ML estimates for known or invented materials (not calculations)

compound  theory  remark  work of separation [J/m^2]
BaNb₂O₆(010) (C222₁) on a CuInSe₂(110) (I4̄2d) substrate  ML-r²SCAN+rVV10  this method failed a lab check  0.60
Pd₂₀Te₇(011̄2) (R3̄) on an YRh₂(110) (Fd3̄m) substrate  ML-r²SCAN+rVV10  this method failed a lab check  3.30
Ba₄As₂O(001) (I4/mmm) on a ZrRu(110) (Pm3̄m) substrate  ML-r²SCAN+rVV10  this method failed a lab check  1.47
Nb₃Al₂C(100) (P4₁32) on a W(100) (Im3̄m) substrate, coincidence cell 4  ML-r²SCAN+rVV10  this method failed a lab check  5.99
Sr₄P₂O(001) (I4/mmm) on a Ge(100) (Fd3̄m) substrate  ML-r²SCAN+rVV10  this method failed a lab check  1.11
P4/nmm Ba2OTe(001) on P63/mmc BaNiO3(11-20)  ML-r²SCAN+rVV10  this method failed a lab check  0.66
P63mc CdBr2(0001) [4H polytype] on P42/mmc PtS(100)  ML-r²SCAN+rVV10  this method failed a lab check  0.38
Hf₃Te₂(001) (I4/mmm) on a MgS(100) (Fm3̄m) substrate  ML-r²SCAN+rVV10  this method failed a lab check  0.33
BeO(112̄0) (P6₃mc) on a Fe₃Al(110) (Fm3̄m) substrate  ML-r²SCAN+rVV10  this method failed a lab check  1.18
WO₃(001) (P4/nmm) on a SnF₃(100) (Fm3̄m) substrate  ML-r²SCAN+rVV10  this method failed a lab check  0.49
P4mm PbTiO3(100) on P6/mmm YbSi2(11-20), fit 3  ML-r²SCAN+rVV10  this method failed a lab check  1.39
R-3m Sr2NBr(10-14) on Fm-3m Cu(110), fit 3  ML-r²SCAN+rVV10  this method failed a lab check  1.45
Ni₃Se₂(101̄1) (R32) on a TaN(101̄0) (P6̄m2) substrate  ML-r²SCAN+rVV10  this method failed a lab check  1.02
MnAl(001) (P4/mmm) on a TaGe₂(0001) (P6₂22) substrate, coincidence cell 3  ML-r²SCAN+rVV10  this method failed a lab check  3.74
V₃Sb(100) (Pm3̄n) on a LiCdF₆(112̄0) (R3̄m) substrate  ML-r²SCAN+rVV10  this method failed a lab check  5.31
CaF₂(111) (Fm3̄m) on a LaCuOSe(102) (P4/nmm) substrate, coincidence cell 3  ML-r²SCAN+rVV10  this method failed a lab check  0.64
RbH(100) (Fm3̄m) on a BaTiO₃(112̄0) (R3m) substrate  ML-r²SCAN+rVV10  this method failed a lab check  0.46
KSmS₂(0001) (R3̄m) on an AgYTe₂(101) (P4̄2₁m) substrate  ML-r²SCAN+rVV10  this method failed a lab check  0.24
R-3m KBiS2(10-14) on Fm-3m PaAs(100)  ML-r²SCAN+rVV10  this method failed a lab check  1.18
Ba₂ZnN₂(001) (I4/mmm) on a Pt₃Ge(101) (I4/mcm) substrate  ML-r²SCAN+rVV10  this method failed a lab check  1.72
Fm-3m Na2O(111) on P42/mnm MgH2(110)  ML-r²SCAN+rVV10  this method failed a lab check  0.33
GaSb(111)A (F4̄3m) on a W(110) (Im3̄m) substrate  ML-r²SCAN+rVV10  this method failed a lab check  2.74
YSi₂(101̄1) (P6/mmm) on an InI(010) (Cmcm) substrate  ML-r²SCAN+rVV10  this method failed a lab check  0.48
NdHg(100) (Pm3̄m) on a BaMg₂As₂(0001) (P3̄m1) substrate  ML-r²SCAN+rVV10  this method failed a lab check  1.43